# Values estimated by a neural network for possibly hypothetical materials

| Crystal | Theory | Remark | Formation energy [eV per atom] |
|---|---|---|---|
| (SiO₂)₀.₈₄₄(Al₂O₃)₀.₀₉₂(Y₂O₃)₀.₀₆₄ glass | ML-DFT (r2SCAN) | a learned potential made the glass | -3.03 |
| Cu₂₅Ge₁₀Se₆₅ glass | ML-r²SCAN+D3 | a learned potential made the glass | -0.29 |
| amorphous Al63Si37 oxynitride with 40% N | ML-DFT (r2SCAN) | a learned potential made the glass | -2.23 |
| Ge₁₄As₂₈S₅₈ glass | ML-r²SCAN+D3 | a learned potential made the glass | -0.15 |
| (Sc₂O₃)₀.₅₀₄(SrO)₀.₃₃₁(SiO₂)₀.₁₆₅ glass | ML-DFT (r2SCAN) | a learned potential made the glass | -3.44 |
| Ge₂₃Te₂₂Se₅₅ glass | ML-r²SCAN+D3 | a learned potential made the glass | -0.09 |
| amorphous Sb57La29Ti14 oxide | ML-DFT (r2SCAN) | a learned potential made the glass | -2.47 |
| Ge₂₅Si₁₃Se₆₂ glass | ML-r²SCAN+D3 | a learned potential made the glass | -0.26 |